These calculated values have been blurred a little, so none is exact.

Evaluating the partition energy (inside Si0.5Ge0.5 less inside Si) for Li as an interstitial at the interface of Si0.5Ge0.5 on Si(111) (1.95×10¹⁴ per cm²) (remark: the alloy is an ordered stand-in) with approximate DFT-HSE06 gives about 0.0 eV.
Checked the approximate DFT-HSE06 binding energy (positive if they attract) (Fermi level at the conduction band's bottom) for the S_Si–Cᵢ pair in elemental silicon-I (remark: S_Si–C_i(0) can rearrange into a lower defect; S_Si–C_i(0) has rearranged away from the named sites; S_Si–C_i can rearrange into a lower defect) and got about 2.67 eV.
Based on approximate DFT-r2SCAN, the lowest energy found relative to the nearest pair (charge 0, 4.36 Å apart) for an aluminum dopant on a silicon site neighboring a vanadium dopant on a silicon site in 4H-carborundum is estimated at about 0.36 eV.
Applied to the C_O–Si_In pair in bixbyite diindium trioxide (remark: C_O–Si_In(+3) has rearranged away from the named sites; at or just beyond a band edge in HSE06), approximate DFT-HSE06 gives the transition level above valence band (+3/0) as about 2.51 eV.
